Machine-learning estimates, not calculations

## LaH2 (111) deposited on BaZrO3 (100)
estimated r2SCAN+rVV10 results
remark: this method failed a lab check: work of separation
ideal work of separation: 1 J/m2

## AlTi4N3 (0001) deposited on Pt2Ge (10-11)
estimated r2SCAN+rVV10 results
ideal work of separation: 5.1 J/m2

## SrPd2 (100) deposited on ScRh3 (100)
estimated r2SCAN+rVV10 results
ideal work of separation: 3.2 J/m2

## Cu3TaSe4 (100) deposited on PtS (101)
estimated r2SCAN+rVV10 results
ideal work of separation: 0.6 J/m2

## Ni (100) deposited on ScRh3 (110)
estimated r2SCAN+rVV10 results
ideal work of separation: 3.9 J/m2

## Sm (0001) deposited on Ba5Ta4O15 (0001)
estimated r2SCAN+rVV10 results
remark: this method failed a lab check: work of separation
ideal work of separation: 1.5 J/m2

## P-3m1 MgBr2(0001) on I4/mmm Bi2O2Te(112)
estimated r2SCAN+rVV10 results
ideal work of separation: 0.2 J/m2

## cubic TaN (100) deposited on Bi4Se3 (0001)
estimated r2SCAN+rVV10 results
ideal work of separation: 1.2 J/m2

## Pa-3 CuS2(110) on Pbcn CaNb2O6(100)
estimated r2SCAN+rVV10 results
remark: this method failed a lab check: work of separation
ideal work of separation: 0.6 J/m2

## K (110) deposited on Bi2Se3 (0001)
estimated r2SCAN+rVV10 results
remark: this method failed a lab check: work of separation
ideal work of separation: 0.9 J/m2

## YB2 (11-20) deposited on Pt2Ge3 (001)
estimated r2SCAN+rVV10 results
ideal work of separation: 2.8 J/m2

## ZrSi (010) deposited on SrNbO3 (101)
estimated r2SCAN+rVV10 results
ideal work of separation: 1.7 J/m2

## I4/mcm W2B(001) on Fm-3m PtIn2(111)
estimated r2SCAN+rVV10 results
ideal work of separation: 3 J/m2

## Ca2Ge (011) deposited on Sr2GeSe4 (100)
estimated r2SCAN+rVV10 results
ideal work of separation: 1.4 J/m2

## YSb (100) deposited on Pd (100)
estimated r2SCAN+rVV10 results
ideal work of separation: 2.9 J/m2

## Ta2Se (001) deposited on Lu2Si2O7 (010)
estimated r2SCAN+rVV10 results
remark: this method failed a lab check: work of separation
ideal work of separation: 0.4 J/m2

## Nb2B3 (010) deposited on Ta2N (10-10)
estimated r2SCAN+rVV10 results
ideal work of separation: 4 J/m2

## TiGe2 (111) deposited on Ca2Si (001)
estimated r2SCAN+rVV10 results
remark: this method failed a lab check: work of separation
ideal work of separation: 1.6 J/m2

## ScBO3 (10-14) deposited on TeO2 (100)
estimated r2SCAN+rVV10 results
ideal work of separation: 0.7 J/m2

## R3m Sb2TeSe2(0001) on I41/amd LuVO4(100)
estimated r2SCAN+rVV10 results
ideal work of separation: 0.3 J/m2

## CaPtF6 (01-12) deposited on CdF2 (111)
estimated r2SCAN+rVV10 results
ideal work of separation: 0.6 J/m2

## ZrSiO4 (110) deposited on MgH2 (100)
estimated r2SCAN+rVV10 results
ideal work of separation: 2.1 J/m2

## CuAl2 (110) deposited on ZnPdF6 (0001)
estimated r2SCAN+rVV10 results
remark: this method failed a lab check: work of separation
ideal work of separation: 7.2 J/m2

## MoC (10-10) deposited on MgB7 (010)
estimated r2SCAN+rVV10 results
remark: this method failed a lab check: work of separation
ideal work of separation: 2.9 J/m2